Estimated by a model fitted to DFT

wurtzite GaN in P63mc, Li on Ga's site next to interstitial Fe
functional: ML-hybrid DFT (HSE06)
complex binding energy (Li_Ga′ + Fe_i• ⇌ (Li_Ga–Fe_i)×, positive if bound): 2.89 eV

bixbyite In2O3 in Ia-3, S on O's site next to interstitial Mn
functional: ML-estimated hybrid DFT (HSE06)
complex binding energy (Fermi level at the host's own trapped hole's level, positive if bound): -4.38 eV

monoclinic HfO2 in P21/c, complex formed by a N interstitial and a N interstitial
functional: ML-hybrid DFT (HSE06)
complex binding energy (N_i′ + N_i′ ⇌ (N_i–N_i)′′, positive if bound): 0.64 eV

diamond-cubic Ge, complex formed by a Co interstitial and substitutional Zn
functional: ML-predicted hybrid DFT (HSE06)
complex binding energy (neutral pair from neutral constituents, positive if bound): 1.52 eV

diamond (C), complex formed by substitutional N and substitutional La
functional: ML-predicted hybrid DFT (HSE06)
complex binding energy (La_C′ + N_C′ ⇌ (La_C–N_C)′′, positive if bound): 2.17 eV

wurtzite AlN in P63mc, Mn on Al's site next to interstitial Mn
functional: ML-estimated hybrid DFT (HSE06)
complex binding energy (Mn_Al′ + Mn_i• ⇌ (Mn_Al–Mn_i)×, positive if bound): 1.56 eV

α-quartz SiO2, complex formed by a Na interstitial and a Li dopant on a Si site
functional: ML-estimated hybrid DFT (HSE06)
complex binding energy (Li_Si× + Na_i• ⇌ (Li_Si–Na_i)•, positive if bound): 1.27 eV

rutile SnO2 in P42/mnm, complex formed by a N dopant on an O site and a Mg dopant on a Sn site
functional: ML-estimated hybrid DFT (HSE06)
complex binding energy (Mg_Sn× + N_O•••• ⇌ (Mg_Sn–N_O)••••, positive if bound): 3.84 eV

wurtzite ZnO in P63mc, complex formed by a P dopant on a Zn site and a Mn dopant on a Zn site
functional: ML-predicted hybrid DFT (HSE06)
complex binding energy (neutral pair from neutral constituents, positive if bound): 0.35 eV

4H-SiC in P63mc, Ga on C's site next to vanadium (V, which isn't a vacancy) on Si's site
functional: ML-hybrid DFT (HSE06)
complex binding energy (Ga_C• + vanadium_Si• ⇌ (Ga_C–vanadium_Si)••, positive if bound): 0.75 eV

BN in F-43m, C on N's site next to interstitial vanadium (V, which isn't a vacancy)
functional: ML-predicted hybrid DFT (HSE06)
complex binding energy (C_N′ + vanadium_i• ⇌ (C_N–vanadium_i)×, positive if bound): 1.6 eV

rutile GeO2 in P42/mnm, complex formed by a Si dopant on a Ge site and a C dopant on an O site
functional: ML-predicted hybrid DFT (HSE06)
complex binding energy (C_O•••••• + Si_Ge× ⇌ (C_O–Si_Ge)••••••, positive if bound): 0.42 eV

beta-Ga2O3 in C2/m, complex formed by a Ni interstitial and a Ti dopant on a Ga site
functional: ML-hybrid DFT (HSE06)
complex binding energy (Ti_Ga• + Ni_i• ⇌ (Ti_Ga–Ni_i)••, positive if bound): -0.48 eV

alpha-Al2O3 in R-3c, complex formed by a S dopant on an O site and a Fe dopant on an Al site
functional: ML-estimated hybrid DFT (HSE06)
complex binding energy (Fe_Al′′ + S_O× ⇌ (Fe_Al–S_O)′′, positive if bound): 0.67 eV

zinc-blende GaAs, complex formed by a W dopant on a Ga site and an In dopant on a Ga site
functional: surrogate hybrid DFT (HSE06)
complex binding energy (Fermi energy at the valence band edge, positive if bound): -0.07 eV

Cu2O in Pn-3m, Na on Cu's site next to Ti on Cu's site
functional: estimated hybrid DFT (HSE06)
complex binding energy (Na_Cu× + Ti_Cu• ⇌ (Na_Cu–Ti_Cu)•, positive if bound): 0.21 eV